{"compound": "SrSn2Se3", "space_group": "P-3m1", "method": "ML-r²SCAN", "estimated band gap [eV]": 0.64}
{"compound": "amorphous Ge23Se63Te14", "method": "ML-r2SCAN+rVV10", "remark": "a learned potential made the glass", "energy of formation ΔE_f [eV/atom]": -0.12}
{"compound": "Ba2B4Se13", "space_group": "P2_1/c", "system": "arsenic at the selenium position", "method": "ML-r2SCAN with HSE06 band edges", "remark": "further charges may be stable", "transition level ε(−/0) measured from the VBM [eV]": 0.78}
{"compound": "Y5Sc5Si6Au6 (10-17) surface", "space_group": "R3m", "method": "ML-r²SCAN", "E_surf [J/m^2]": 1.32}
{"compound": "F-terminated diamond(111) contacted by ZrGa2", "method": "ML-r2SCAN with HSE06 band edges", "remark": "this method failed a lab check", "n-type barrier height [eV]": 0.43}
{"compound": "interface of ZnO with Al0.125In0.875N on GaN(10−10)", "method": "ML-HSE06+SOC", "remark": "this method failed a lab check", "valence band offset of ZnO with respect to Al0.125In0.875N [eV]": -0.50}
{"compound": "yttrium orthoniobate (112) surface", "space_group": "I4_1/a", "method": "ML-r2SCAN+rVV10", "E_surf [J/m^2]": 1.34}
{"compound": "non-crystalline Si0.44Al0.42B0.14O1.72", "method": "ML-r²SCAN", "remark": "a learned potential made the glass", "DC dielectric constant": 5.15}
{"compound": "Fr4Cs2Pd6S9O3", "space_group": "R-3m", "method": "ML-HSE", "ion-clamped dielectric constant": 4.80}
{"compound": "body-centered cubic columbium", "system": "dilute Sr impurity", "method": "ML-r²SCAN", "solution energy relative to the elemental solute [eV]": 3.37}
{"compound": "BaSc2SbAs", "space_group": "I4/mmm", "method": "ML-r²SCAN", "formation energy [eV/atom]": -1.18}
{"compound": "Na7Fe4HgGe4S16 (210) surface", "space_group": "I-4", "method": "ML-r2SCAN+D4", "E_surf [J/m^2]": 0.46}
{"compound": "interface of Si0.46875Ge0.53125 with Ge on Si0.5Ge0.5(001)", "method": "ML-HSE06+SOC", "remark": "this method failed a lab check", "conduction band offset of Ge with respect to Si0.46875Ge0.53125 [eV]": 0.21}
{"compound": "zirconium tin oxide Zr3Sn7O20", "space_group": "Cmmm", "method": "ML-r2SCANh", "ion-clamped dielectric constant": 4.04}
{"compound": "nickel zirconium tungsten nitride NiZrWN4", "space_group": "Imma", "method": "ML-r²SCAN", "hole effective mass [m₀]": 0.99}
{"compound": "Ni(VO)2(PO4)2", "space_group": "P2_1/c", "method": "ML-r2SCAN+U", "remark": "without LO-TO splitting", "highest phonon wavenumber at q = 0 (without LO–TO splitting) [1/cm]": 1166}
{"compound": "Ag3Ti4O12", "space_group": "R3m", "method": "ML-r2SCAN+U", "K_0 [GPa]": 163}
{"compound": "Cd5Ca3Te8", "space_group": "C2", "method": "ML-HSE", "ion-clamped dielectric constant": 5.98}
{"compound": "LaHTe", "space_group": "P-6m2", "method": "ML-HSE", "estimated band gap [eV]": 2.37}
{"compound": "interface of Al0.25Ga0.75As0.75P0.25 with In0.375Al0.625As0.25P0.75 on GaAs0.9375Sb0.0625(001)", "method": "ML-HSE06+SOC", "remark": "this method failed a lab check", "valence band offset of Al0.25Ga0.75As0.75P0.25 with respect to In0.375Al0.625As0.25P0.75 [eV]": 0.47}
{"compound": "palladium silver telluride Pd2AgTe", "space_group": "Fm-3m", "method": "ML-r²SCAN", "plasma energy [eV]": 5.04}
{"compound": "yttrium silver selenide Y4AgSe2", "space_group": "Cmcm", "method": "ML-HSE", "estimated band gap [eV]": 0.00}
{"compound": "wurtzite-structured BeO(11−20) with a Cu(111) overlayer", "method": "ML-r2SCAN+rVV10 with HSE06 band edges", "n-type barrier height [eV]": 5.15}
{"compound": "BeTa/a-HfSiO4 interface, interfacial oxygen 2 nm⁻²", "method": "ML-r²SCAN", "remark": "a learned potential made the glass; this method failed a lab check", "effective work function [eV]": 4.10}
{"compound": "Hf2PTe2", "space_group": "R-3m", "method": "ML-PBEsol+SOC", "electrical resistivity at 300 K [micro-ohm cm]": 37.8}
{"compound": "C14H19BO4", "space_group": "P2_1", "method": "ML-GW (G₀W₀@r2SCAN)", "estimated band gap [eV]": 6.50}
{"compound": "strontium metaborate", "space_group": "Pbcn", "system": "neodymium at the strontium position, in the growth regime where the defect forms most readily", "method": "ML-r2SCAN with HSE06 band edges", "remark": "further charges may be stable", "ΔH_f (E_F = E_VBM + E_g/2) [eV]": -0.28}
{"compound": "Cu6Ag", "space_group": "Immm", "system": "(015) surface", "method": "ML-r²SCAN", "E_surf [J/m^2]": 1.48}
{"compound": "InB3C3", "space_group": "P4_2/m", "method": "ML-GW (G₀W₀@r2SCAN)", "estimated band gap [eV]": 1.62}
{"compound": "gallium ruthenium iridium oxide GaRuIrO6", "space_group": "P-31c", "method": "ML-HSE", "estimated band gap [eV]": 0.39}
{"compound": "W8Fe", "space_group": "I4/mmm", "system": "(110) surface", "method": "an ML model of the study of adsorption in HSE06 (starting from r2SCAN's structures)", "HSE06-calculated sulfur adsorption energy ΔE_S [eV]": -3.11}
{"compound": "Pt3Cd/a-HfO2 interface", "method": "ML-r²SCAN", "remark": "a learned potential made the glass", "work of separation W_sep without relaxation [J/m^2]": 1.38}